Estimates from a network trained on simulations for known or invented materials:

Q: What does ML-r2SCAN give for calcium pyroarsenate (space group P-1)?
A: The energy separation to the next conduction band is 1.20 eV.

Task: estimate the ML-r2SCAN result for lithium tellurite (space group C222).
Answer: energy separation to the next conduction band 0.26 eV

Q: What does ML-r²SCAN+rVV10 give for As4ClCsO6 (space group P6/mmm)?
A: The energy separation to the next conduction band is 0.15 eV.

Q: What does ML-r²SCAN+rVV10 give for NaYS2 (space group R-3m)?
A: The energy separation to the next conduction band is 2.60 eV.

Task: estimate the ML-r²SCAN+rVV10 result for RbSnI2F (space group P21/c).
Answer: energy separation to the next conduction band 0.14 eV

Task: estimate the ML-r²SCAN+rVV10 result for NaSbTe2 (space group R-3m).
Answer: energy separation to the next conduction band 0.76 eV

Task: estimate the ML-r2SCAN result for BaF8Na2Th (space group I-4m2).
Answer: energy separation to the next conduction band 0.13 eV

Task: estimate the ML-r²SCAN+rVV10 result for C16H10O2S (space group P-1).
Answer: energy separation to the next conduction band 0.13 eV

Q: What does ML-r²SCAN+rVV10 give for C10H15BrO2 (space group P-1)?
A: The energy separation to the next conduction band is 0.08 eV.

Q: What does ML-r2SCAN give for Al3O9Sc2Y (space group R-3m)?
A: The energy separation to the next conduction band is 0.09 eV.

Task: estimate the ML-r²SCAN+rVV10 result for RbPbInTe3 (space group Cmcm).
Answer: energy separation to the next conduction band 0.55 eV

Task: estimate the ML-r2SCAN result for AcInO3 (space group Pnma).
Answer: energy separation to the next conduction band 1.99 eV

Q: What does ML-r2SCAN give for AuGdTe2 (space group P-421m)?
A: The energy separation to the next conduction band is 0.59 eV.

Task: estimate the ML-r2SCAN result for Bi6Cu4O13 (space group Amm2).
Answer: energy separation to the next conduction band 0.07 eV

Q: What does ML-r2SCAN give for Ag2F12NaY3 (space group P3)?
A: The energy separation to the next conduction band is 1.64 eV.

Q: What does ML-r²SCAN+rVV10 give for Si5H28C29O10 (space group P-3)?
A: The energy separation to the next conduction band is 0.08 eV.

Task: estimate the ML-r²SCAN+rVV10 result for RuOsSi4 (space group Cmce).
Answer: energy separation to the next conduction band 0.02 eV

Q: What does ML-r²SCAN+rVV10 give for H8HgI2N2O10S2 (space group C2/c)?
A: The energy separation to the next conduction band is 0.04 eV.

Task: estimate the ML-r2SCAN result for BaCa2S3 (space group P-3m1).
Answer: energy separation to the next conduction band 1.86 eV

Q: What does ML-r²SCAN+rVV10 give for TlHgBrH2 (space group P21/m)?
A: The energy separation to the next conduction band is 0.58 eV.

Task: estimate the ML-r2SCAN result for YSb3O9 (space group Cc).
Answer: energy separation to the next conduction band 1.84 eV

Task: estimate the ML-r2SCAN result for F4Hg2I2Se (space group I4/mmm).
Answer: energy separation to the next conduction band 0.95 eV

Task: estimate the ML-r²SCAN+rVV10 result for F4Ge6H14N2O2Zr (space group C2/c).
Answer: energy separation to the next conduction band 0.02 eV

Q: What does ML-r²SCAN+rVV10 give for As2In4Se11V2Y2 (space group P21/c)?
A: The energy separation to the next conduction band is 0.02 eV.

Task: estimate the ML-r²SCAN+rVV10 result for C17H14BrSP (space group P-1).
Answer: energy separation to the next conduction band 0.05 eV

Q: What does ML-r²SCAN+rVV10 give for AuCl6Cs2Li (space group I4/mmm)?
A: The energy separation to the next conduction band is 3.73 eV.

Q: What does ML-r2SCAN give for B7N5O3 (space group Pbca)?
A: The energy separation to the next conduction band is 0.08 eV.

Q: What does ML-r²SCAN+rVV10 give for BrF2SrTl (space group P21/m)?
A: The energy separation to the next conduction band is 0.43 eV.

Q: What does ML-r²SCAN+rVV10 give for Bi2K3LaTe6 (space group C2/m)?
A: The energy separation to the next conduction band is 0.23 eV.

Q: What does ML-r²SCAN+rVV10 give for Ge13H18N2O4 (space group Cc)?
A: The energy separation to the next conduction band is 0.05 eV.

Task: estimate the ML-r2SCAN result for Gd4GeO7 (space group Pmn21).
Answer: energy separation to the next conduction band 0.19 eV

Task: estimate the ML-r2SCAN result for CuNa2PS4 (space group I-4).
Answer: energy separation to the next conduction band 0.46 eV